These calculated values have been blurred a little, so none is exact

The N_O substitutional defect directly beside the Sc-on-Hf substitution in monoclinic HfO2 was studied in approximate HSE06, where its binding energy (positive if they attract) (N_O(+2) + Sc_Hf(-1) → N_O–Sc_Hf(+1)) equals 0.87 eV.
Within approximate HSE06, the V_B-V_N pair in zinc-blende BN is found to have a 0/-1 level, VBM-referenced of 2.1 eV.
Within approximate r2SCAN, substitutional S on the O sublattice diffusing with a O vacancy in charge state +2 in Al2O3 (θ-phase) is found to have an activation energy for migration (along [0 1 0]) of 2.71 eV.
Substitutional C on the O sublattice next to Mg replacing a Ga atom in β-Ga2O3 was studied in approximate HSE06, where its binding energy of the +2 complex equals 1.31 eV.
P on the Si site beside Ga replacing a Si atom in α-quartz SiO2 was studied in approximate HSE06, where its fixed-charge binding energy (q = 0) equals 1.49 eV.
O occupying one C site directly beside one P atom in place of a host C atom in 4H-SiC (P63mc) was studied in approximate HSE06, where its binding energy (positive if they attract) (Fermi level at the valence band's top) equals -0.63 eV.
A complex of a Sc atom occupying a Hf site and a H interstitial in HfZrO4 (Pc) (an ordered alloy) was studied in approximate HSE06, where its energy of the 0/-2 transition above the valence band top equals 4.48 eV.
Si on In's site next to Zn on Ga's site in CuAu-type InGaAs2 (an ordered alloy) was studied in approximate HSE06, where its binding energy (positive if they attract) (Si_In(+1) + Zn_Ga(-1) → Si_In–Zn_Ga(0)) equals 0.66 eV.
The Ga_Al-V_N complex in wurtzite AlN was studied in approximate HSE06, where its energy lowering upon pairing, Ga_Al(0) + v_N(+2) → Ga_Al–v_N(+2) equals 0.77 eV.
Within approximate HSE06, B on Mg's site next to a vacancy of O in rock-salt MgO (remark: B_Mg–v_O can rearrange into a lower defect) is found to have a +1/0 charge-state transition energy above the VBM of 5.03 eV.
Within approximate HSE06, a single Ca atom replacing Ga with C on the N sublattice as its nearest neighbour in wurtzite GaN is found to have a transition level above valence band (+2/-1) of 1.6 eV.
Within approximate HSE06, La(i), q = +3 in AlAs (zinc-blende) (remark: In r2SCAN a form with the displaced host atom further from the guest, or the host further rearranged, lies up to 0.2 eV below the lowest compact form) is found to have a kinetic barrier to long-range diffusion (in all three dimensions) of 0.53 eV.
Ge occupying one Zr site in the first coordination shell of the Zr vacancy in m-ZrO2 was studied in approximate HSE06 (remark: the host may rearrange around Ge_Zr–v_Zr(-2); the host may rearrange around v_Zr(-2); v_Zr can rearrange into a lower defect), where its fixed-charge binding energy (q = -2) equals 1.1 eV.
The F_O-Y_Zr complex in zircon (ZrSiO4) was studied in approximate HSE06, where its binding energy (Fermi level at mid-gap) equals 0.08 eV.
Within approximate HSE06, P on the Si site next to a missing N atom in beta-Si3N4 (remark: P_Si–v_N can rearrange into a lower defect) is found to have a transition level for +2/0 relative to the VBM of 2.28 eV.
Within approximate r2SCAN, the +2 state of Pt in interstitial configuration in YF3 (orthorhombic) is found to have a migration enthalpy (along [0 1 0]) of 1.24 eV.
The 0 state of He atom at an interstitial site in orthorhombic Si2N2O was studied in approximate r2SCAN, where its activation energy for migration (along [0 0 1]) equals 0.32 eV.